# Values estimated by a neural network for materials that may not exist

- amorphous Si71Ba25Al4 oxide: ML-r2SCAN with HSE06's shift (remark: a learned potential made the glass; this method failed a lab check) predicted band gap energy by the Tauc method 6.31 eV
- Fr$_{2}$MoRhSeO$_{7}$ in Pbca, orthorhombic: ML-hybrid DFT (HSE06) electronic dielectric constant 3.57
- Na4Ce3NpS8 in R-3m, (0001) surface: ML-r2SCAN+rVV10 ionization energy 1.77 eV
- LaCo$_{2}$PbB in I4mm, tetragonal: ML-hybrid DFT (HSE06) predicted energy band gap 0.00 eV
- In$_{2}$SnSe$_{3}$ in P3m1, trigonal, (01$\bar{1}$1) face: ML-BEEF-vdW, on RPBE's structures H adsorption energy (BEEF-vdW) 0.49 eV
- PbTiO$_{3}$/PbSnO$_{3}$ on PrScO$_{3}$(001): an ML model of a dielectric-dependent hybrid + SOC (remark: this method failed a lab check) band offset VBM(first layer) − VBM(second layer) 0.55 eV
- SrZn15Ge8O32 in P1, (121) surface: ML-DFT (r2SCAN) specific surface energy 1.01 J/m2
- GaBa4InTa2O12 in C2/m: ML-hybrid DFT (HSE06) predicted energy band gap 5.42 eV
- KCSO$_{3}$F$_{3}$ (2L): ML-r2SCAN+rVV10 (remark: this method failed a lab check) ideal work of separation 0.138 J/m2
- Cr6RuI10 in P-1, (011) surface, from the bulk band edges: ML-r2SCAN+rVV10 ionization energy 4.99 eV
- W$_{2}$Si$_{3}$O$_{12}$ in P2$_{1}$3, cubic: ML-DD-r2SCANH predicted energy band gap 6.42 eV
- SrCrF$_{6}$ in C2/m, monoclinic: ML-r2SCAN+U+rVV10 effective mass of electrons 11.5 mₑ
- Ni(111) bonded to CaCO$_{3}$(10$\bar{1}$4): ML-r2SCAN+rVV10 with HSE06 band edges Φ$_{Bn}$ 3.71 eV
- YGa$_{3}$ in Pnma, orthorhombic, (011) face: ML-DFT (r2SCAN) specific surface energy 1.00 J/m2
- Na$_{2}$Mg$_{3}$Te$_{4}$ in Pm, monoclinic, T = 300 K: ML-DFT (r2SCAN) isotope-pure lattice thermal conductivity (LTC) 0.77 W m-1 K-1
- ordered TlOBr$_{0.5}$Cl$_{0.5}$ in Pmm2, orthorhombic: ML-r2SCAN+rVV10 ΔH$_{f}$ -0.81 eV atom⁻¹
- Sb3La on amorphous HfO2 with 4.5 O/nm² between them: ML-DFT (r2SCAN) (remark: a learned potential made the glass) rigid work of separation 2.92 J/m2
- Sc2VO4(AsO4) in Pmc21, neutral O vacancy, O-rich: ML-DFT (r2SCAN) formation enthalpy 1.97 eV
- MgBeSiS4 in I-4: ML-DFT (r2SCAN) ΔH$_{f}$ -1.12 eV atom⁻¹
- K$_{3}$GaTe$_{3}$ in P2$_{1}$/c, monoclinic, T = 300 K: ML-r2SCAN+rVV10 isotope-pure lattice thermal conductivity (LTC) 0.36 W m-1 K-1
- Be4Cu2MoO8 in Cmcm: ML-r2SCAN+U bulk modulus 184 GPa
- SrN$_{2}$O$_{6}$(110) with a BAs(110) overlayer: ML-r2SCAN+rVV10 with HSE06 band edges band offset VBM(film) − VBM(substrate) 4.57 eV
- C$_{2}$H$_{4}$N$_{8}$O$_{2}$Rb$_{2}$ in Pmma, orthorhombic: ML-r2SCAN+rVV10 effective mass (holes) 9.1 mₑ
- AgNbF6 in P-31c: ML-DFT (r2SCAN) effective mass of electrons 17.9 mₑ
- In3AlSb4 in I-42m, O on Sb's site: ML-r2SCAN+rVV10 with HSE06 band edges (remark: further charges may be stable) charge-state transition level (0/−1) referenced to the VBM 0.38 eV
- Ni$_{3}$MnFeGaO$_{8}$ in R3m, rhombohedral, neutral missing Mn atom, manganese-rich environment: ML-r2SCAN+U formation enthalpy 7.74 eV
- Be2ZrCd2Sr2As4 in Pm: ML-DFT (r2SCAN) bulk modulus 59 GPa
- FeSb4O7 in P21/m: ML-hybrid DFT (HSE06) electronic dielectric constant 4.64
- AuNa$_{2}$VSe$_{4}$ in P$\bar{4}$2m, tetragonal, T = 300 K: ML-DFT (r2SCAN) isotope-pure lattice thermal conductivity (LTC) 0.60 W m-1 K-1
- LiNb3O8 in P21/c, neutral Nb vacancy, Nb-rich: ML-DFT (r2SCAN) formation enthalpy 13.60 eV
- Be2Ge2As3P in C2: ML-r2SCAN+rVV10 predicted energy band gap 0.91 eV
- CuAu(101) bonded to SrF$_{2}$(111): ML-r2SCAN+rVV10 with HSE06 band edges Φ$_{Bn}$ 3.95 eV